Values estimated by a neural network for known or invented materials (not simulated directly).

Crystal & Symmetry & System & Theory & Remark & Result \\
\hline
RhO2/AlGaN2 (10-10) Schottky contact & - & - & ML-r2SCAN with HSE06 band edges & this method failed a lab check & n-SBH 2.56 eV \\
Rh3Zn3Hg4 & No. 229 & - & ML-r2SCAN & - & estimated band-gap energy 0.00 eV \\
Y6SnTe3O2 & No. 12 & - & ML-HSE06 & - & estimated band-gap energy 0.00 eV \\
AgScS2 & No. 227 & - & ML-r2SCAN & - & effective mass of a hole (m*_h) 0.63 m₀ \\
BeTe (110)/SnO2 (110) heterojunction & - & - & ML-r2SCAN+rVV10 with HSE06 band edges & - & barrier height for holes going from the film to the substrate 2.98 eV \\
a-SiTaLaOxNy (Si:Ta:La = 45:31:24, O:N = 90:10) & - & - & ML-HSE06 & a learned potential made the glass & estimated electronic gap counting tail states 4.47 eV \\
a-As26Sb5Se17Te52 & - & - & ML-r2SCAN+rVV10 & a learned potential made the glass & material density 5.33 g cm⁻³ \\
Li5Ir3 & No. 69 & - & ML-r2SCAN & - & estimated band-gap energy 0.00 eV \\
TiN on Ge(001) & - & - & ML-r2SCAN with HSE06 band edges & this method failed a lab check & n-SBH 0.71 eV \\
Cs2NiO4 & No. 62 & neutral V_Cs center, Cs-rich conditions & ML-r2SCAN & - & formation energy 4.12 eV \\
Sr2Sc2(La2O5)(LaO3)2 & No. 2 & neutral V_Sr center, Sr-rich conditions & ML-r2SCAN & - & formation energy 8.09 eV \\
Td-WTe2/1L GaSe junction & - & - & ML-r2SCAN+rVV10 with HSE06 band edges & this method failed a lab check & n-SBH 1.26 eV \\
RuRhSi2 & No. 26 & - & ML-HSE06 & - & formation energy -0.78 eV atom⁻¹ \\
Co2Si2O5(OH)4 & P1 & - & ML-r2SCAN and r2SCAN+rVV10 & - & static ε_r 6.6 \\
Ca2TeCl2 & P-3m1 & (0001) surface & ML-r2SCAN+rVV10 & - & surface energy γ 0.23 J m⁻² \\
a-Ge22Sb21Se57 & - & - & ML-r2SCAN with HSE06's shift & a learned potential made the glass; this method failed a lab check & estimated Tauc bandgap E_g 1.23 eV \\